Estimates, from a fitted model

# ML-estimated elastic constant C11 [GPa]; ML-estimated enthalpy of formation ΔH_f [eV/atom]; ML-estimated melting point [kelvins]
Na3FeCl6 = 33.0 -1.70 711
NaRb2BiCl6 = 34.9 -1.73 844
WRh2O6 = 291 -1.49 1821
Rb2AgInCl6 = 46.6 -1.63 783
KBeBiSe3 = 49.4 -0.80 997
Dy2Zr2O7 = 313 -3.83 2547
F6GeSr (#148) = 25.1 -3.33 848
EuCd = 55 -0.40 1076